crystal, space group, method, result
Fe4 K4 O32 Te1 W7, "P-1, no. 2", ML-r2SCAN+U, effective mass of holes 15.3 mₑ
Hg5 Sb1 Y1, "I4/m, no. 87", ML-HSE, predicted bandgap energy 0.00 eV